Predictions of a model fitted to DFT for materials that may not exist (not simulated directly)

At the ML-r2SCAN level, Ti3VIn2N2 (P3m1) shows a K0 of 148 GPa. At the ML-r2SCAN+U level, Mn3AlZnFeF14 (C2/c) shows a K0 of 86 GPa. At the ML-r2SCAN level, NdAs5O12 (R-3m) shows a K0 of 90 GPa. According to ML-r2SCAN, ZnAu5Si (R3m) has a K0 of 127 GPa. According to ML-r2SCAN, Zr4NiSb2 (I4/mcm) has a K0 of 105 GPa. According to ML-r2SCAN, Sr2RhCu3Si4 (P-4m2) has a K0 of 95 GPa. According to ML-r2SCAN+U, NiNbO4 (C2/m) has a K0 of 164 GPa. At the ML-r2SCAN+rVV10 level, Sc4Si3 (I-43d) shows a K0 of 91 GPa. At the ML-r2SCAN+U level, V3AlO6 (Pnma) shows a K0 of 209 GPa. According to ML-r2SCAN+U, MnSiSn6Mo3O21 (P-6) has a K0 of 142 GPa. According to ML-r2SCAN+rVV10, SbB2O2F5 (P-1) has a K0 of 20.0 GPa. According to ML-r2SCAN, HfNi4P4 (P4/mmm) has a K0 of 175 GPa. At the ML-r2SCAN+rVV10 level, Sr5CoTe6 (C2/m) shows a K0 of 37.5 GPa. According to ML-r2SCAN, Sc4Sn2N3 (Cmmm) has a K0 of 111 GPa. At the ML-r2SCAN+rVV10 level, Ga2VS4 (R-3m) shows a K0 of 42.8 GPa. At the ML-r2SCAN level, Mn2AlCu2 (Cmmm) shows a K0 of 110 GPa. At the ML-r2SCAN+rVV10 level, Ra2P2S6 (Pm) shows a K0 of 27.7 GPa. According to ML-r2SCAN, Fe6Pd (P3m1) has a K0 of 176 GPa. According to ML-r2SCAN, Zn3CaRh4 (P4/mmm) has a K0 of 145 GPa. According to ML-r2SCAN+rVV10, RhTeCl (C2/m) has a K0 of 35.3 GPa. At the ML-r2SCAN level, Na10CaSi12 (R3) shows a K0 of 27.9 GPa. At the ML-r2SCAN level, Tl2Ge2PdF10 (I4/mcm) shows a K0 of 29.9 GPa. According to ML-r2SCAN+rVV10, HfZrTiNbTe4Pt2 (P-1) has a K0 of 78 GPa. According to ML-r2SCAN, RbY2AsS2 (P-3m1) has a K0 of 53 GPa.